Compound; Space group; System; Method; Remark; Result
In0.3125Al0.6875P/AlAs on AlAs0.9375P0.0625(001); -; -; ML-HSE06 + spin-orbit coupling; this method failed a lab check; valence band offset of In0.3125Al0.6875P with respect to AlAs -0.26 eV
Co4Sn7GePt9; Imm2; -; ML-r²SCAN; -; formation energy per atom -0.32 eV/atom
Rh; Fm-3m; dilute Mn solute; ML-r²SCAN; -; solution energy E_sol (elemental solute reference) -0.84 eV
D88 Ti5Si3 (10-10) on top of high-temperature hexagonal BaAl2O4 (0001); -; -; ML-r2SCAN+rVV10; this method failed a lab check; interfacial work of separation 2.50 J m-2
LaCoRuP2; I-4m2; -; ML-r²SCAN; -; bulk elastic modulus 123 GPa
tetragonal MnO2 (100)/cubic BeSe (110) heterojunction; -; -; ML-r2SCAN+rVV10 with HSE06 band edges; -; valence band offset of MnO2 with respect to BeSe -1.12 eV
CaSeO4; I41/a; H_{i} defect; ML-r2SCAN with HSE06 band edges; further charges may be stable; ε(0/+) − E_v 3.46 eV
a-Hf0.42Al0.37Ca0.21O0.77N0.56; -; -; ML-r²SCAN; a learned potential made the glass; static relative permittivity 15.7
MgAl2Se4(100) slab; Pm; -; ML-r2SCAN+D4; -; surface formation energy 0.34 J m-2
Sr2MgZnAs4P10; Pc; -; ML-r²SCAN; -; CBM effective mass 0.64 m_0
Rb2Te3; P-1; -; ML-r2SCAN+rVV10; -; formation energy per atom -0.85 eV/atom
1L WS2 in contact with Nb (110); -; -; ML-r2SCAN+rVV10 with HSE06 band edges; this method failed a lab check; E_c − E_F at the interface 0.78 eV
Cu2B2SeS3; C2; Cl on S's site, in the growth that favours it most; ML-r2SCAN with HSE06 band edges; further charges may be stable; formation energy (E_F = E_g/2) 2.07 eV
Ir2Si on ZnO(000-1); -; -; ML-r2SCAN with HSE06 band edges; this method failed a lab check; E_c − E_F at the interface 0.11 eV
BaSr2MgSi2O8; P42/nnm; at 300 K; ML-r²SCAN; -; lattice thermal conductivity κ_l in the absence of isotopic disorder 3.6 W/m·K
TlBSe3; Cc; -; ML-r2SCAN+rVV10; -; average lattice thermal conductivity κ_L at room temperature without isotope scattering (Boltzmann transport equation, r2SCAN) 0.44 W/m·K
a-Ga5Ge41Si9Te45 (at.%); -; -; ML-HSE; a learned potential made the glass; predicted bandgap without tail states 1.37 eV
Pnma Mg2SiO4(100) on P63/mmc Dy(0001); -; -; ML-r2SCAN+rVV10; this method failed a lab check; interfacial work of separation 1.83 J m-2
La3NCl6; Pbca; -; ML-r2SCAN+rVV10; -; CBM effective mass 17.6 m_0
Sr2As5Pd3RuRh; Pmn21; -; ML-r²SCAN; -; plasma energy 3.12 eV
KCo(TeO4)2; P2/c; -; ML-r²SCAN; -; bulk elastic modulus 80 GPa
YCu3Sc2S6(11-22) slab; P31m; -; ML-r2SCAN+rVV10; -; ionisation energy 5.13 eV
CaAuInGa2; Imm2; -; ML-r²SCAN; -; plasma energy 5.71 eV
CaCr2O4(100) slab; Fd-3m; from the bulk band edges; ML-HSE; -; ionisation energy 5.80 eV
Sr2IrTaO6; Fm-3m; -; ML-r²SCAN; -; shear modulus μ 88 GPa
a-Ga18Ge29As38Se15 (at.%); -; -; ML-r2SCAN+rVV10; a learned potential made the glass; modulus of elasticity in tension 53 GPa
Ca2Hg6Bi2Te2O19; P1; -; ML-r²SCAN; -; predicted band gap 1.07 eV
a-Si93H7 (2.144 g/cc); -; -; ML-r²SCAN; a learned potential made the glass; static relative permittivity 14.9
BaIn2Ga2(110) slab; I4/mmm; -; ML-r²SCAN; -; vacuum work function 3.46 eV
hexagonal Zr5Ge3 (10-10) on top of orthorhombic LaOS (201); -; -; ML-r2SCAN+rVV10; this method failed a lab check; interfacial work of separation 2.85 J m-2
interface between ZrNi2Si2 and AlN (0001); -; -; ML-r2SCAN with HSE06 band edges; this method failed a lab check; E_c − E_F at the interface 2.48 eV
amorphous Zr85Fe6B9 alloy (at.%); -; -; ML-r²SCAN; "a learned potential made the glass; the modulus is about 15% above a fully relaxed glass's"; modulus of elasticity in tension 70 GPa